A fitted model's guesses for materials that may not exist:

Calculations on the (101) surface of Cu3MnSe4 (I-42m) with ML-r²SCAN yield a work function of 5.74 eV.
Calculations on the (101̄0) facet of NiTi₂S (P6₃/mmc) with ML-r²SCAN yield a work function of 3.99 eV.
With ML-r²SCAN, we obtain for the (0 0 1) facet of AmLa₄N₅ (I4) a work function of 2.22 eV.
With ML-r²SCAN+rVV10, we obtain for the (3 1 0) facet of Re₅Ta₆ (C2/m) a work function of 4.69 eV.
With ML-r²SCAN, we obtain for the (415̄0) facet of AlCuPt (P6̄2m) a work function of 4.72 eV.
Calculations on the (011̄8) facet of GaInAsTe (R3m) with ML-r²SCAN yield a work function of 4.59 eV.
With ML-r²SCAN, we obtain for the (2 0 1) facet of Pd₅Ir (Cmmm) a work function of 5.16 eV.
With ML-r²SCAN, we obtain for the (0 0 1) facet of ZnAu₂Pd (P4/mmm) a work function of 4.63 eV.
With ML-r²SCAN, we obtain for the (1 1 0) facet of Ni₂VGe (P4₁) a work function of 4.59 eV.
Calculations on the (1 1 1) facet of NiLaC (P4₂/mmc) with ML-r²SCAN yield a work function of 2.73 eV.
With ML-r²SCAN, we obtain for the (1 0 1) facet of Sn₂Cr (I4/mcm) a work function of 4.24 eV.
With ML-r²SCAN, we obtain for the (1 0 1) facet of Ag₃HfSc₄ (P4/mmm) a work function of 3.34 eV.